| formula | space group | case | functional | surface energy [J/m²] |
|---|---|---|---|---|
| TaAlW | Imma, no. 74 | (010) surface | ML-DFT (r2SCAN) | 2.7 |
| LiAlS2 (lithium aluminum disulfide) | P-4m2, no. 115 | (112) surface | ML-DFT (r2SCAN) | 0.6 |
| Ti2Fe12Si5 | Pnnm | (121) surface | ML-DFT (r2SCAN) | 2.2 |
| Na4Mn2V2Cr2Se11 | P63/mcm, no. 193 | (11-21) surface | ML-r²SCAN+rVV10 | 0.7 |
| K2Fe(AsO4)2 | P-3 | (11-20) surface | ML-r²SCAN+U | 0.4 |
| AlPd | Pm-3m, no. 221 | (211) surface | ML-DFT (r2SCAN) | 1.5 |
| HoTaGa | Pnma, no. 62 | (013) surface | ML-DFT (r2SCAN) | 1.7 |
| Fe6MoO12 | R-3 | (21-31) surface | ML-DFT (r2SCAN) | 0.9 |